Machine-learning estimates, not calculations

According to ML-predicted HSE06, the 0 state of mobile interstitial Ta in SiC (F-43m) (3C) has a migration barrier of 1.64 eV. At the ML-predicted HSE06 level, a complex of one Lu atom in place of a host Hf atom and a single Mg atom replacing Hf at nearest-neighbour separation in monoclinic HfO2 shows a pair binding energy at total charge 0 of 0.74 eV. According to estimated HSE06, the 1NN complex of a single Si atom replacing N with interstitial Cr in wurtzite GaN has a binding energy (positive if they attract) (Fermi level at the conduction band's bottom) of 0.8 eV. At the ML-predicted HSE06 level, P on O's site next to interstitial Li in alpha-quartz SiO2 (P3221) (remark: shallow levels aren't counted) shows a transition level below conduction band (0/-2) of 0.34 eV. According to estimated HSE06, the N_i defect paired with Ta on the Zr sublattice at nearest-neighbour distance in monoclinic ZrO2 (remark: shallow levels aren't counted) has a +5/+4 thermodynamic level below the CBM of 5.1 eV.